Compound & Symmetry & Case & Theory & Remark & Result \\
\hline
amorphous La76Si24 oxynitride with 19% N & - & - & ML-r²SCAN & a learned potential made the glass & formation energy -3.02 eV/atom \\
Mg$_3$Ti$_2$O$_7$ (magnesium titanium oxide) & #36 & - & ML-r²SCAN & - & energy of formation -3.14 eV per atom \\
WTa5C6 & C2/m & neutral C vacancy, C-rich & ML-r²SCAN & - & defect formation energy 0.09 eV \\
Ca$_2$HfO$_4$ (calcium hafnium oxide) & #55 & Nb on the Hf site & ML-r²SCAN with HSE06 band edges & further charges may be stable & transition level above valence band (0/-1) 4.90 eV \\
AgMgAlTe$_3$ (silver magnesium aluminum telluride) & #8 & - & ML-r²SCAN+rVV10 & - & bulk modulus 44.2 GPa \\
BiInO3/LaLuO3 on PbZr0.5Hf0.5O3(001) & - & - & an ML model of a dielectric-dependent hybrid + SOC & this method failed a lab check & electron barrier from the first layer into the second 2.73 eV \\
Fe$_8$P$_7$N & #216 & - & ML-r²SCAN & - & bulk modulus 126 GPa \\
CsTaO$_3$ (cesium tantalum oxide) & #12 & Mo on the Ta site & ML-r²SCAN with HSE06 band edges & further charges may be stable & transition level above valence band (0/-1) 4.23 eV \\
Cr8Si & I4/mmm & (301) surface & ML-r²SCAN & - & work function 4.71 eV \\
HgZnS2 & Pmn21 & - & ML-r²SCAN and r²SCAN+rVV10 & - & static permittivity 13.6 \\
Mn$_2$O$_2$(SeO$_4$) & #15 & Nb on the Mn site & an ML model of the study of a defect (r²SCAN, against HSE06's band edges) & further charges may be stable & defect's formation energy in mid-gap, under the growth that favours it 1.79 eV \\
Sr$_7$UCrGe$_2$O$_{14}$ & #15 & - & ML-r²SCAN+U & - & bulk modulus 105 GPa \\
MgB$_2$O$_4$ & #82 & - & ML-HSE & - & predicted band gap 8.21 eV \\
Si (100) covered by Co$_2$P, with segregated Hf & - & - & ML-r²SCAN & - & interface energy 0.36 J/m² \\
junction between Sr$_{0.5}$Pb$_{0.5}$Zr$_{0.75}$Ti$_{0.25}$O$_3$ and BaTiO$_3$, pseudomorphic on SrZrO$_3$(001) & - & - & an ML model of a dielectric-dependent hybrid + SOC & this method failed a lab check & hole barrier from the first layer into the second 0.42 eV \\
ordered Hf$_{0.5}$Ti$_{0.5}$Mo$_2$ & #216 & - & ML-r²SCAN & - & predicted band gap 0.00 eV \\
RbCeS$_2$ (rubidium cerium sulfide) & #194 & (0001) face & ML-r²SCAN & - & surface energy 0.47 J/m² \\
crystalline TiC on amorphous HfSiO4 with 4.5 O/nm² between them & - & - & ML-r²SCAN & a learned potential made the glass; this method failed a lab check & effective work function 3.91 eV \\
Ca & #139 & single arsenic impurity atom & ML-r²SCAN & - & heat of solution from its element -2.37 eV \\
Ca2Co2Al2C & F-43m & - & ML-r²SCAN & - & shear modulus 45.3 GPa \\
1L MoTe$_2$ on a NbS$_2$ electrode & - & - & ML-r²SCAN+rVV10 with HSE06 band edges & this method failed a lab check & electron barrier 1.41 eV \\
RbDyS$_2$ (0001)/Ge (110) heterostructure, fit 3 & - & - & ML-r²SCAN+rVV10 with HSE06 band edges & 4f levels left out & valence offset (film less substrate) -0.45 eV \\
monolayer WS2 on ZrSiSe & - & - & ML-r²SCAN+rVV10 & - & unrelaxed work of separation 0.30 J/m² \\
P4/mmm MnGa(110) on P4/nmm BiOF(001) & - & - & ML-r²SCAN+rVV10 with HSE06 band edges & this method failed a lab check & electron barrier 0.37 eV \\